Source of all values: a machine-learned model estimating the named method's output, not calculations or measurements. Some random noise has been added.

The surrogate HSE06 value of the neutral complex binding energy for monolayer MoTe2 containing Y at a site normally held by Te and In substituting for Te as nearest neighbours is 0.96 eV.
Q: What is the surrogate HSE06 binding energy (energy released when two neutral defects form a neutral pair) for As occupying one O site with the H_O substitutional defect as its nearest neighbour in ZnO? A: 0.6 eV.
The table lists the surrogate r2SCAN energy of segregation (dopant at the optimal interface site minus dopant in the semiconductor) for interstitial Ta at the interface between BaSi (relaxed from COD 2311051) and Ge(111) (remark: an idealized interface) as -3.1 eV.
With exchange and correlation described by surrogate r2SCAN+rVV10, the separation energy per unit area (after relaxation, impurity kept on the side that minimizes the energy) for MoO2(100) (tugarinovite structure) covered first with 7.3e14 atoms/cm² of S and then with Sn(100) (remark: this method has passed no lab check, and failed one on pairs that react) is 1.0 J/m².
For the Pb(111)/Hf-ended HfB2(0001) (aluminium diboride structure) junction incorporating H impurities at 1.3e15 cm⁻² (remark: this method has passed no lab check, and failed one on pairs that react), we find the surrogate r2SCAN+rVV10 work of separation (relaxed, with the impurity staying on whichever surface gives the lower energy) to be 0.9 J/m².
The work of separation (relaxed, with the impurity staying on whichever surface gives the lower energy) for the NiAl(110)-on-FeB-type TiB(210) interface carrying N at 1/4 monolayer coverage (remark: this method has passed no lab check, and failed one on pairs that react), according to surrogate r2SCAN+rVV10, is 2.0 J/m2.
With surrogate HSE06, the association energy (energy released on pairing, with all species neutral) for the nearest-neighbour pair of N at a site normally held by P and the In vacancy in InP is 0.6 eV.
Turning to a single C interstitial trapped by the Te2V cluster in Ge, the surrogate HSE06 neutral-interstitial binding energy amounts to 1.9 eV.
Turning to the Ir(001)/Ga2O3(11-20) (corundum structure) boundary decorated with Ti at an areal density of 13.0 nm^-2 (remark: this method failed a lab check: a work of adhesion's change between two substrates), the surrogate r2SCAN+rVV10 relaxed interfacial work of separation amounts to 4.5 J/m2.
Applied to Ge containing one Zn atom in an interstitial position attached to a complex of one vacancy and four Bi on adjoining lattice sites (remark: all defects neutral), surrogate HSE06 gives the interstitial trapping energy as about 1.47 eV.
Using surrogate r2SCAN+rVV10, we find that the relaxed separation energy per unit area for a film of Ru(0001) on rock salt-type MgO(110) with C at a dose of 9.6e14 cm^-2 at the interface (remark: this method failed a lab check: a work of adhesion's change between two substrates) is 2.2 J/m².
System: Bi at a site normally held by Te and Cr at a site normally held by Zn in adjacent positions in the ZnTe (F-43m) lattice; functional: surrogate HSE06; pair binding energy (energy of the isolated neutral defects minus that of the neutral pair): 2.0 eV.
Surrogate HSE06 predicts the incremental binding energy (separate cluster and interstitial minus the combined complex, all neutral) for the Cl_i defect held at the vacancy-centred N3V cluster in germanium to be 4.09 eV.
In surrogate HSE06, the defect binding energy (pair and separate parts all uncharged, positive means bound) associated with an interstitial Pd atom as a nearest neighbour of the Se-on-Ge substitution in SiGe (F-43m) is 0.8 eV.
As for TiSi(001) (FeB structure) covered first with 4.2 Al atoms per square nanometre and then with Au(111) (remark: this method has passed no lab check, and failed one on pairs that react), the work of separation (relaxed, with the impurity staying on whichever surface gives the lower energy) with surrogate r2SCAN+rVV10 comes out at 2.9 J/m².
The neutral complex binding energy that surrogate HSE06 assigns to BAs with the Sb-on-As substitution sitting right next to the Cr_i defect is 0.5 eV.
What does surrogate r2SCAN give for the segregation energy (best interface site versus semiconductor bulk, negative values favour pile-up) of the Mg_Si substitutional defect at the interface between Au3Cu and Si(001) (remark: an idealized interface)? -1.9 eV.
